A fitted model's guesses for possibly hypothetical materials:

With ML-r2SCAN, we obtain for ZrTi6Sn6 (P6/mmm) a N(EF) with SOC of 0.478 per eV per atom. With ML-r2SCAN, we obtain for TaAgAu (P4/nmm) a N(EF) with SOC of 0.389 per eV per atom.